Surrogate-model predictions for materials that may not exist:

monoclinic Au$_{12}$MgS$_{2}$SnTi$_{2}$ [Cm, #8]; ML-DFT-r2SCAN; bare plasma frequency ω$_{pl}$: 2.7 eV
melt-quenched amorphous silicon yttrium magnesium oxynitride (Y/(Si+Y+Mg) = 0.28, Mg/(Si+Y+Mg) = 0.06, N/(N+O) = 0.3); ML-DFT-r2SCAN (remark: a learned potential made the glass); static relative permittivity: 10
film of hexagonal WN (0001) on rhombohedral RbTmO$_{2}$ (0001); ML-r²SCAN+rVV10 (remark: this method failed a lab check); ideal work of separation: 0.6 J m-2
Lu$_{3}$Ta gate on ZrO$_{2}$, with 7 interfacial O atoms per nm²; ML-DFT-r2SCAN (remark: a learned potential made the glass); unrelaxed work of adhesion: 4.3 J m-2